Estimates for ideal, clean interfaces

P-3m1 Ba3MgNb2O9(11-20) on Fm-3m Cs2TeCl6(110) / estimated r2SCAN+rVV10 / work of separation 0.6 J/m²
CsCl-type TmTl (110)/rhombohedral Bi₂Te₂S (0001) stack / estimated r2SCAN+rVV10 (remark: this method failed a lab check: work of separation) / work of separation 1.12 J/m²
CoAl(110) on NiGe(210) (MnP structure) / estimated r2SCAN+rVV10 (remark: this method has passed no lab check, and failed one on pairs that react) / work of separation 2.79 J/m²
cubic ScS (100)/monoclinic Pd₇Se₂ (101̄) stack / estimated r2SCAN+rVV10 / work of separation 2.18 J/m²